Approximate values from a learned model (not calculations).

We ran ML-r2SCAN on cesium rubidium tungsten selenide (Cs₂Rb₄W₃Se₁₂) (P1) and found that its static dielectric constant is 7.5.

When beryllium lutetium oxide (Be₃Lu₄O₉) (R3) is calculated with ML-HSE06, the static dielectric constant is 12.3.

We ran ML-r2SCAN and HSE06 on Rb₃Y₂Fe₃C₆O₂₁ (P2) and found that its static dielectric constant is 9.7.

We ran ML-r2SCAN and HSE06 on Sr₂CuWO₆ (strontium copper tungstate) (P-1) and found that its static dielectric constant is 22.7.